Machine-learning estimates, not calculations

According to surrogate r2SCAN+rVV10, tetragonal CuMnAs(001) with a tetragonal Nb3Si2(111) overlayer has a work of separation of 3.52 J/m².